Machine-learning estimates for real and hypothetical materials (not calculations):

| Formula | Symmetry | System | Theory | Remark | Result |
|---|---|---|---|---|---|
| ZrC(100)/ML GaSe | - | - | ML-r2SCAN+rVV10 | - | unrelaxed W$_{sep}$ 0.5 J m⁻² |
| junction between Ba$_{0.5}$Sr$_{0.5}$Zr$_{0.25}$Sn$_{0.75}$O$_3$ and KNbO$_3$ (substrate: SrSnO$_3$(001)) | - | - | an ML model of a dielectric-dependent hybrid+SOC | this method failed a lab check | E$_c$(second layer) - E$_c$(first layer) -1.7 eV |
| Co$_3$Zn (221) surface | Pm$\bar{3}$m | - | ML-RPBE | - | energy of hydrogen adsorption with the revised Perdew–Burke–Ernzerhof (RPBE) functional -0.5 eV |
| RbPrSe$_2$(10$\bar{1}$1) [R$\bar{3}$m]/V$_3$S(110) [I$\bar{4}$2m] interface | - | - | ML-r2SCAN+rVV10 | this method failed a lab check | work of separation 0.9 J m⁻² |
| glassy Bi$_{0.66}$Si$_{0.34}$O$_{1.67}$ | - | - | ML-r2SCAN+rVV10 | a learned potential made the glass | energy of formation ΔE$_f$ -2.0 eV per atom |
| AgBe2InTe4 | C2/m | Ag vacancy, in the growth that favours it most | ML-r2SCAN+rVV10 with HSE06 band edges | further charges may be stable | formation energy ΔE$_f$ with the Fermi level at the center of the bandgap 0.0 eV |
| Sc$_3$HfAs$_4$ | Pm$\bar{3}$m | - | ML-r²SCAN | - | rigidity modulus 70 GPa |
| ScGaS$_3$ | P2$_1$/m | - | an ML model of an optimally tuned hybrid with spin-orbit coupling | - | estimated band gap 3.2 eV |